Please note that all values here are machine-learned estimates of the indicated method's results, not actual calculations or measurements. Some random noise has been added.

When a film of Sn(100) on Li3PO4(110) (lithiophosphate structure) with 1.17 ML of chlorine at the interface (remark: this method failed a lab check: a work of adhesion's change between two substrates) is treated with surrogate r2SCAN+rVV10, the work of separation after relaxation is about 0.3 J/m^2.
According to surrogate HSE06 hybrid DFT, the binding energy of the complex (neutral pair from neutral constituents, positive if bound) for Co(Si)-N(i) in 4H-SiC equals 2.05 eV.
In this work, the binding energy (neutral defects, positive if bound) for an interstitial Co atom complexed with Na at a substitutional site (Co(i)–Na(Si)) in Si at the surrogate HSE06 hybrid DFT level is about 2.3 eV.
Based on surrogate r2SCAN+rVV10, the relaxed separation energy per unit area for the Ru(0001)/NbC(001) (rock salt structure) boundary decorated with 10.0 atoms of oxygen per square nanometre (remark: this method has passed no lab check, and failed one on pairs that react) is estimated at about 1.6 J/m^2.
The value we adopt for the surrogate HSE06 hybrid DFT defect-defect binding energy of a defect pair in 1L-WSe2 with an adsorbed carbon atom next to niobium at a site normally held by W (remark: all defects neutral) is 1.7 eV.
Surrogate r2SCAN meta-GGA predicts the relaxed adhesion energy (work per area to split the interface, minimized over which surface keeps the impurity) for Au(001) bonded to IrO2(101) (rutile structure) with hydrogen at an areal density of 10.2 nm^-2 in between (remark: not checked against measurements) to be 0.3 J/m^2.
For the minimum segregation energy (interface minus semiconductor interior, at the most favourable site) for an interface between Pt2Ge and Si(111) containing tungsten at an interstitial site (remark: an idealized interface), the surrogate r2SCAN meta-GGA value is -2.0 eV.
Our surrogate HSE06 hybrid DFT estimate of the full dissociation energy (cost of separating the cluster into a vacancy and individual dopants, all neutral) for a vacancy with one Te and one Al on neighbouring lattice sites in Si is about 4.9 eV.
Here the segregation energy for an interface between Pt2Sn3 and Si(110) containing a single nickel interstitial (remark: an idealized interface) is given by surrogate r2SCAN meta-GGA as about -0.8 eV.
Our surrogate HSE06 hybrid DFT estimate of the binding energy (positive if they attract) (between neutral defects) for C(N)-S(N) in c-boron nitride is 4.6 eV.
Q: What is the surrogate r2SCAN meta-GGA relaxed film-substrate work of separation for the CoAl(110)/Ta-ended TaN(10-11) (tungsten carbide structure) interface after the addition of 12.2 atoms of carbon per square nanometre (remark: not checked against measurements)? A: 3.2 J/m^2.
Estimated complex binding energy (isolated defects minus complex) for neutral defects for the (Al_i + Ni_i) complex in cassiterite (tin dioxide) (surrogate HSE06 hybrid DFT): about -0.36 eV.
Note that the surrogate r2SCAN+rVV10 work of separation (relaxed separated slabs minus the joined interface, per unit area, with the impurity on its preferred side) for the Ir(111)/Ta2O5(110) (B-type pentoxide structure) interface after the addition of an amount of aluminum equivalent to 0.67 ML (remark: this method failed a lab check: a work of adhesion's change between two substrates) is about 2.37 J/m^2.
The surrogate HSE06 hybrid DFT number for the full dissociation energy (cost of separating the cluster into a vacancy and individual dopants, all neutral) of the SiBi3V cluster in germanium (Ge) is 4.3 eV.
The surrogate HSE06 hybrid DFT result for the interstitial detachment energy (cost of moving the added interstitial far from the cluster, all species neutral) of a single Sn4V defect in α-Ge after capturing a single lithium interstitial is 0.68 eV.
The dopant segregation energy (positive if the dopant prefers the semiconductor interior to every interface site) that surrogate r2SCAN meta-GGA assigns to one nitrogen atom in place of a host Si atom at the Si(110) face beneath a layer of CaSi (remark: an idealized interface) is -1.8 eV.
This section concerns a Ge substitutional neighboring Hf at an interstitial site in diamond (carbon), whose binding energy (positive if they attract) (between neutral defects) in surrogate HSE06 hybrid DFT is 1.50 eV.
At the surrogate r2SCAN meta-GGA level, the bulk-to-interface segregation energy for one gallium atom in place of a host Ge atom at the a-Sc0.9Si0.1O1.55/Ge(001) interface (remark: an idealized interface; a learned potential made the glass) is -0.99 eV.
